Estimates for ideal, clean interfaces

ML-r2SCAN+rVV10 predicts that cubic ScRh3(100) on a tetragonal Ta2Si(101) substrate has a work of interfacial separation of 5.36 J/m2.
ML-r2SCAN+rVV10 gives cubic SrPo(100) on a cubic PbTe(100) substrate a work of interfacial separation of 0.75 J/m2.
ML-r2SCAN+rVV10 gives hexagonal Co(0001) on a cubic PbS(110) substrate (remark: this method failed a lab check: work of separation) a work of interfacial separation of 1.67 J/m2.
ML-r2SCAN+rVV10 gives cubic Li2S(110) on an orthorhombic La2TiO5(001) substrate a work of interfacial separation of 1.33 J/m2.
ML-r2SCAN+rVV10 predicts that hexagonal TlInS2(10-12) on a cubic LiH(100) substrate has a work of interfacial separation of 0.35 J/m2.
ML-r2SCAN+rVV10 gives cubic ScPt3(111) on a cubic LaRh2(111) substrate a work of interfacial separation of 3.61 J/m2.
ML-r2SCAN+rVV10 predicts that tetragonal Pt2Si(101) on a tetragonal Ba2ZrO4(001) substrate (remark: this method failed a lab check: work of separation) has a work of interfacial separation of 0.94 J/m2.
ML-r2SCAN+rVV10 gives the BaO-terminated BaZrO3(001) (cubic perovskite type)/Re(0001) interface (remark: this method failed a lab check: a work of adhesion's change between two substrates) a work of separation (WoS) of 0.82 J/m2.
ML-r2SCAN+rVV10 predicts that tetragonal CrO2(100) on a hexagonal Mo2GaC(0001) substrate has a work of interfacial separation of 3.37 J/m2.
ML-r2SCAN+rVV10 predicts that trigonal Sb2Te(0001) on a cubic Sc4C3(110) substrate (remark: this method failed a lab check: work of separation) has a work of interfacial separation of 2.26 J/m2.
ML-r2SCAN+rVV10 predicts that Pm-3m VRh3(100) on R-3m Sb(0001) has a work of interfacial separation of 2.49 J/m2.
ML-r2SCAN+rVV10 predicts that Ca(111) on InTaO4(−111) (wolframite structure) (remark: this method failed a lab check: a work of adhesion's change between two substrates) has a work of separation (WoS) of 3.03 J/m2.